Estimated by a model fitted to DFT

We ran ML-predicted HSE06 on tungsten on the zirconium site complexed with niobium on the zirconium site in monoclinic ZrO₂ and found that its binding energy E_b (isolated defects minus complex) for (Nb_Zr–W_Zr)⁺¹ formed from Nb_Zr⁺¹ + W_Zr⁰ is 0.08 eV.

We ran ML-estimated HSE06 on an interstitial cobalt atom complexed with a substitutional phosphorus impurity in Si (remark: shallow levels aren't counted) and found that its E_CBM - E(+1/0) is 0.29 eV.

We ran ML-predicted r2SCAN on Be migration by the vacancy mechanism in TiO2 in I41/amd (anatase, on Ti's site, paired with a vacancy of Ti, charge -6) and found that its migration barrier is 1.94 eV.

We ran ML-HSE06 on migration of the ruthenium interstitial in ordered zincblende Si₀.₅Ge₀.₅ in F4̄3m (+2 charge state) and found that its migration barrier is 1.37 eV.

When a phosphorus vacancy complexed with beryllium on the gallium site in GaP is calculated with surrogate HSE06, the binding energy E_b (isolated defects minus complex) for (Be_Ga–V_P)⁺² formed from Be_Ga⁻¹ + V_P⁺³ is 1.44 eV.

We ran ML-estimated HSE06 on sodium on the gallium site complexed with calcium on the gallium site in GaN and found that its binding energy E_b (isolated defects minus complex) for (Ca_Ga–Na_Ga)⁻² formed from Ca_Ga⁻¹ + Na_Ga⁻¹ is -0.13 eV.

We ran ML-predicted r2SCAN on Al migration by the interstitial mechanism in HfO2 in P21/c (monoclinic, charge +1) and found that its migration barrier is 2.5 eV.

When migration of the copper interstitial in corundum Al₂O₃ in R3̄c (neutral) is calculated with ML-predicted r2SCAN, the migration barrier is 1.45 eV.